Task: estimate the ML-r2SCAN result for monoclinic magnesium platinum copper silicide (Mg$_{2}$Pt$_{6}$CuSi) in C2/m, no. 12.
Answer: interband part of Im ε(ω) at a photon energy of 3 eV 12